MgAs2Se6(20-1) surface (C2/m) by ML-r2SCAN+rVV10 => E_surf 0.20 J/m^2
Sc2Ti2Cu2SiB3(110) surface (Cmcm) by ML-DFT (r2SCAN) => E_surf 2.23 J/m^2
La4SiTe3(116) surface (I4/mmm) by ML-DFT (r2SCAN) => E_surf 0.57 J/m^2
TlMg7ScSi7F48(10-1) surface (P1) by ML-DFT (r2SCAN) => E_surf 0.60 J/m^2
HfTaN3(011) surface (Pnma) by ML-DFT (r2SCAN) => E_surf 1.23 J/m^2
AgTlGeSe4(114) surface (I-4) by ML-DFT (r2SCAN) => E_surf 0.35 J/m^2
francium oxide(10-13) surface (P-3m1) by ML-r2SCAN+rVV10 => E_surf 0.18 J/m^2
Y2Co2Se5 (C2/c), (111) surface by ML-r2SCAN+rVV10 => E_surf 0.68 J/m^2
Cd6Sb3Te(221) surface (Cmc2_1) by ML-r2SCAN+rVV10 => E_surf 0.40 J/m^2
MgTa2S6(20-1) surface (C2/m) by ML-r2SCAN+rVV10 => E_surf 0.20 J/m^2
Ba2Pd2Al(0001) surface (R-3m) by ML-r2SCAN+rVV10 => E_surf 0.32 J/m^2
Rh3MnIn4(213) surface (I4/mmm) by ML-DFT (r2SCAN) => E_surf 1.25 J/m^2
pyrite-type iridium ditelluride(110) surface by ML-DFT (r2SCAN) => E_surf 0.60 J/m^2
Ca2PdSn6(001) surface (Cmce) by ML-DFT (PBEsol) => E_surf 0.79 J/m^2
indium fluoride(010) surface (Pnma) by ML-DFT (r2SCAN) => E_surf 0.65 J/m^2
Mg2HfNi9(11-22) surface (P-6m2) by ML-DFT-LDA => E_surf 2.32 J/m^2
W2Au3Si(10-10) surface (P6_3/mmc) by ML-DFT (r2SCAN) => E_surf 1.27 J/m^2
Er2CuGe4O12(111) surface (P-1) by ML-DFT (r2SCAN) => E_surf 0.94 J/m^2
Tb2CuO4(131) surface (Cmce) by ML-DFT (r2SCAN) => E_surf 1.26 J/m^2
NaLaFe3Ni14Pt3(001) surface (P2_1/m) by ML-DFT (r2SCAN) => E_surf 1.27 J/m^2
Y6Co2Hg(010) surface (Immm) by ML-DFT (PBEsol) => E_surf 1.10 J/m^2
C7H7NS4W(100) surface (P-1) by ML-r2SCAN+rVV10 => E_surf 0.14 J/m^2
YRh2Ge2(103) surface (P4/nmm) by ML-DFT (r2SCAN) => E_surf 1.41 J/m^2
Ca2Sb2S5(011) surface (P2_1/c) by ML-r2SCAN+rVV10 => E_surf 0.48 J/m^2
Nb3Zn5(110) surface (Cmmm) by ML-DFT (r2SCAN) => E_surf 1.88 J/m^2
Ca2TaTe4(13-3) surface (Cm) by ML-DFT (r2SCAN) => E_surf 0.31 J/m^2
Hf5Si3(301) surface (I4/mcm) by ML-DFT (PBEsol) => E_surf 2.25 J/m^2
VIr2(01-11) surface (P-3m1) by ML-DFT (r2SCAN) => E_surf 2.50 J/m^2
BaPr2Ga4Te2S3(103) surface (I4/mmm) by ML-r2SCAN+rVV10 => E_surf 0.60 J/m^2
BaAu2In2(111) surface (Pnma) by ML-DFT (r2SCAN) => E_surf 0.70 J/m^2
Ga2GeN(10-11) surface (P6_3/mmc) by ML-DFT (PBEsol) => E_surf 0.66 J/m^2
Mg4Pt3Al16(102) surface (P4/mmm) by ML-DFT (r2SCAN) => E_surf 1.08 J/m^2